## Ba9TiO11 (P4)
ML-r²SCAN and r²SCAN+rVV10 results
static dielectric constant ε_0: 35

## Zr3Cu3IrRh2 (P-3m1)
ML-r2SCAN meta-GGA results
free-carrier plasma frequency: 3.4 eV